Neural-network predictions:

Task: estimate the ML-r2SCAN+rVV10 result for a dilute Zr solute in bismuth (Bi) (R-3m).
Answer: heat of solution from its element 0.82 eV

Task: estimate the ML-DFT (r2SCAN) result for Al and Pd on each other's sites in Ag2Pd3Al9 (Cmcm) (charge: 0).
Answer: energy to exchange two nearby atoms 1.17 eV

Task: estimate the ML-r2SCAN+rVV10 with HSE06 band edges result for Se on the Be site in Be3CoSe4 (P-43m) (remark: further charges may be stable).
Answer: transition level above valence band (+1/0) 0.75 eV

Task: estimate the ML-DFT (r2SCAN) result for the CaPdAgZn(11-26) surface (R3m).
Answer: adsorption energy of NH3 by r2SCAN -0.82 eV

Task: estimate the ML-r2SCAN+rVV10 with HSE06 band edges result for a rhombohedral TlBiTe2 (01-12)/cubic GaAs (110) junction.
Answer: valence offset (film less substrate) -0.08 eV

Task: estimate the ML-r2SCAN+rVV10 result for a rhombohedral KTbS2 (0001)/cubic TiC (100) stack (remark: this method failed a lab check).
Answer: work of separation 0.30 J/m²

Task: estimate the ML-r2SCAN+U result for Ba6Cr2SbO12 (P21/m) (at 300 K).
Answer: isotopically pure lattice thermal conductivity 2.43 W/(m K)

Q: What does ML-r2SCAN+rVV10 give for amorphous Ga16Hf22S29Se33 (remark: a learned potential made the glass)?
A: The Young's modulus is 45.9 GPa.

Q: What does ML-r2SCAN+rVV10 with HSE06 band edges give for an orthorhombic YScO3 (100)/cubic TiPtGe (110) junction?
A: The valence offset (film less substrate) is -3.37 eV.

Q: What does ML-DFT (r2SCAN) give for NbO on InGaP2 (110)?
A: The interface energy is -0.27 J/m².

Task: estimate the ML-r2SCAN+rVV10 result for a cubic ThNiSn (110)/hexagonal V2AlC (0001) stack (remark: this method failed a lab check).
Answer: work of separation 3.56 J/m²

Q: What does ML-HSE06 with spin–orbit coupling give for the junction between GaSb and AlAs0.1875Sb0.8125, pseudomorphic on GaSb(001) (remark: this method failed a lab check)?
A: The electron barrier from the first layer into the second is 0.33 eV.